Surrogate-model predictions

crystal	method	remark	W_sep [J/m^2]
kagome CoSn (101̄0) on a hexagonal Ti₂InN (0001) substrate	ML-r2SCAN+rVV10	-	4.38
hexagonal TiSe (101̄0) on a body-centered tetragonal In (001) substrate	ML-r2SCAN+rVV10	-	0.92
tetragonal Bi₂O₂Te (101) on a monoclinic ScTaO₄ (110) substrate	ML-r2SCAN+rVV10	-	0.77
bcc Cr (100) on a cubic GaP (100) substrate	ML-r2SCAN+rVV10	this method failed a lab check: work of separation	2.8
cubic LiZn (100) on a tetragonal CrO₂ (100) substrate	ML-r2SCAN+rVV10	-	2.34
Fm-3m LaSb(100) on P21/c HfO2(11-1)	ML-r2SCAN+rVV10	this method failed a lab check: work of separation	0.81
C40 TaGe₂ (101̄1) on a trigonal Ta₂C (101̄0) substrate	ML-r2SCAN+rVV10	-	4.51
cubic RuAl (100) on a half-Heusler ZrCoBi (100) substrate	ML-r2SCAN+rVV10	this method failed a lab check: work of separation	3.9
Ni (001)/N-ended Ta₂N (1̄21̄1)	ML-r2SCAN+rVV10	this method has passed no lab check, and failed one on pairs that react	4.21
Rh (111)/Sn-ended SrSnO₃ (010)	ML-r2SCAN+rVV10	this method failed a lab check: a work of adhesion's change between two substrates	2.18
CuZn (110)/Y₂Si₂O₇ (110)	ML-r2SCAN+rVV10	this method failed a lab check: a work of adhesion's change between two substrates	0.85
cubic ScAl₃ (100) on a cubic ZrO₂ (110) substrate	ML-r2SCAN+rVV10	this method failed a lab check: work of separation	1.39
Fe (110)/CaWO₄ (001)	ML-r2SCAN+rVV10	this method failed a lab check: a work of adhesion's change between two substrates	1.39
fluorite-type PtIn₂ (111) on a rhombohedral RbDyO₂ (101̄4) substrate	ML-r2SCAN+rVV10	this method failed a lab check: work of separation	0.77
P63/mmc Ru(10-11) on Pm-3m ScPt(111)	ML-r2SCAN+rVV10	-	3.77
orthorhombic Pd₂B (010) on a monoclinic V₂O₅ (001) substrate	ML-r2SCAN+rVV10	this method failed a lab check: work of separation	1.29
cubic Ti₂C (100) on a cubic TaC (100) substrate	ML-r2SCAN+rVV10	-	4.6
orthorhombic NiSi (001) on a tetragonal InGaSb₂ (100) [zincblende (110)] substrate	ML-r2SCAN+rVV10	this method failed a lab check: work of separation	1.19
body-centered tetragonal In (110) on a CsCl-type TbZn (110) substrate	ML-r2SCAN+rVV10	-	1.8
Cmcm V2B3(111) on R-3m SrSn2As2(0001)	ML-r2SCAN+rVV10	-	1.11
Fm-3m Co2FeAl(110) on Pmc21 ScAlN2(110) [wurtzite (10-10)]	ML-r2SCAN+rVV10	this method failed a lab check: work of separation	1.95
cubic V₃Sb (111) on a hexagonal TlInS₂ (0001) substrate	ML-r2SCAN+rVV10	this method failed a lab check: work of separation	1.38
tetragonal Mn₂Au (001) on an orthorhombic La₃TaO₇ (100) substrate	ML-r2SCAN+rVV10	this method failed a lab check: work of separation	1.33
Cr (110)/WO₂ (100)	ML-r2SCAN+rVV10	this method has passed no lab check, and failed one on pairs that react	2.91